{"compound": "cubic Pt(100) on a cubic YNiSb(110) substrate", "method": "ML-r2SCAN+rVV10 with HSE06 band edges", "remark": "this method failed a lab check", "n-type SBH [eV]": 0.22}
{"compound": "orthorhombic Ru5Si3(110) on a tetragonal AgTaF6(001) substrate", "method": "ML-r2SCAN+rVV10 with HSE06 band edges", "remark": "this method failed a lab check", "n-type SBH [eV]": 2.13}
{"compound": "hexagonal FeSn(0001) on a cubic LiBr(100) substrate", "method": "ML-r2SCAN+rVV10 with HSE06 band edges", "remark": "this method failed a lab check", "n-type SBH [eV]": 3.21}
{"compound": "hexagonal C(0001) on an orthorhombic YScO3(001) substrate", "method": "ML-r2SCAN+rVV10 with HSE06 band edges", "remark": "this method failed a lab check", "n-type SBH [eV]": 4.51}